Estimates, from a fitted model

Columns: ML-estimated band gap energy [electronvolts]; ML-estimated enthalpy of formation from the elements [eV per atom]
CdSiS3 | 3.25 -0.84
Tl3Sb2I9 | 1.92 -0.45
Ca0.94Ba0.06Cu2O2 | 3.32 -1.63
Si0.04Ge0.96 | 0.76 -0.03
Ce3Pb2Br13 | 3.25 -1.84
Cu0.81Zn0.19O (Fm-3m) | 1.68 -0.93
Li2NiGe3Te8 | 0.38 -0.36
Gd2CdSe4 | 1.90 -1.69